Surrogate-model predictions

| Crystal | Theory | Remark | Work of separation [J/m²] |
|---|---|---|---|
| NbRh₃(111) [Pm-3m]/Bi(0001) [R-3m] | ML-estimated r2SCAN+rVV10 | - | 1.69 |
| R-3 CaSnO3(01-12) on Fm-3m NaBr(110) | ML-estimated r2SCAN+rVV10 | - | 0.58 |
| Pm-3m FeRh(100) on P-3m1 CaCd2Sb2(10-11) | ML-estimated r2SCAN+rVV10 | this method failed a lab check: work of separation | 1.79 |
| SrZnF₄(101) [I4₁/a]/Si(100) [Fd-3m] | ML-estimated r2SCAN+rVV10 | - | 1.35 |
| Nb₃Te₄(10-10) [P6₃/m]/GeS(001) [Pnma] | ML-estimated r2SCAN+rVV10 | this method failed a lab check: work of separation | 0.9 |
| Co(0001) [P6₃/mmc]/BaTiO₃(100) [P4mm] | ML-estimated r2SCAN+rVV10 | this method failed a lab check: work of separation | 1.66 |
| I4/mcm Hf2Ge(112) on Pmmn Cu3Sn(100) | ML-estimated r2SCAN+rVV10 | - | 2.92 |
| P63/mmc RhTe(10-10) on Fd-3m Fe3O4(110) | ML-estimated r2SCAN+rVV10 | - | 1.88 |
| HfGe₂(010) [Cmcm]/Nb₃Si₂(111) [P4/mbm] | ML-estimated r2SCAN+rVV10 | - | 3.23 |
| Sn(100) coating on X2 oxyorthosilicate-type Y₂SiO₅(001) | ML-estimated r2SCAN+rVV10 | this method failed a lab check: a work of adhesion's change between two substrates | 0.64 |
| Pm-3m Ti3AlN(110) on Pm-3m TbZn(110) | ML-estimated r2SCAN+rVV10 | - | 3.12 |
| Fm-3m Co2FeAl(100) on P6/mmm YSi2(10-10) | ML-estimated r2SCAN+rVV10 | - | 5.13 |
| Pnma Cr3C(011) on Cmcm ZrSi(010) | ML-estimated r2SCAN+rVV10 | - | 4.07 |
| CuAu(101) on LiCl(110) (rock salt structure) | ML-estimated r2SCAN+rVV10 | this method failed a lab check: a work of adhesion's change between two substrates | 0.49 |
| TiO(20-1) [C2/m]/Tc(10-11) [P6₃/mmc] | ML-estimated r2SCAN+rVV10 | - | 3.62 |
| LaSn₃(100) [Pm-3m]/YSF(0001) [P6₃/mmc] | ML-estimated r2SCAN+rVV10 | this method failed a lab check: work of separation | 0.92 |
| I41/amd TiO2(101) on Pa-3 ZnSe2(110) | ML-estimated r2SCAN+rVV10 | - | 0.31 |
| Nb(110) [Im-3m]/MoC(10-11) [P-6m2] | ML-estimated r2SCAN+rVV10 | - | 4.75 |
| TbN(100) [Fm-3m]/Ge₂As₂Te₅(0001) [P-3m1] | ML-estimated r2SCAN+rVV10 | - | 0.61 |
| TiSb₂(110) [I4/mcm]/Si₂N₂O(100) [Cmc2₁] | ML-estimated r2SCAN+rVV10 | this method failed a lab check: work of separation | 2.61 |
| NiAl(110) [Pm-3m]/RbSmO₂(10-14) [R-3m] | ML-estimated r2SCAN+rVV10 | this method failed a lab check: work of separation | 0.83 |
| HfTe₂(0001) [P-3m1]/NdOCl(001) [P4/nmm] | ML-estimated r2SCAN+rVV10 | this method failed a lab check: work of separation | 0.22 |
| Fm-3m Cu(111) on P6/mmm NbB2(11-20) | ML-estimated r2SCAN+rVV10 | - | 3.42 |
| BAs(110) [F-43m]/B₆As(10-11) [R-3m] | ML-estimated r2SCAN+rVV10 | - | 2.24 |
| Zr₂N₂S(0001) [P6₃/mmc]/4H SiC(0001)A | ML-estimated r2SCAN+rVV10 | - | 4.15 |
| Sn(100) coating on In₂O₃(0001) (corundum type) | ML-estimated r2SCAN+rVV10 | this method failed a lab check: a work of adhesion's change between two substrates | 1.35 |
| Nb₂Se(001) [C2/m]/BiOI(001) [P4/nmm] | ML-estimated r2SCAN+rVV10 | this method failed a lab check: work of separation | 0.49 |
| Co₂B(110) [I4/mcm]/Cu₂GeTe₃(121) [Imm2] | ML-estimated r2SCAN+rVV10 | - | 2.87 |
| Gd₂BiO₂(001) [I4/mmm]/Mo₃Ge(100) [Pm-3n] | ML-estimated r2SCAN+rVV10 | - | 2.93 |
| PrMg(100) [Pm-3m]/Yb(111) [Fm-3m] | ML-estimated r2SCAN+rVV10 | - | 1.41 |
| ZrTe(10-10) [P-6m2]/PdCoO₂(0001) [R-3m] | ML-estimated r2SCAN+rVV10 | - | 2.58 |
| Nb₃Au(100) [Pm-3n]/TiGa₃(112) [I4/mmm] | ML-estimated r2SCAN+rVV10 | - | 3.49 |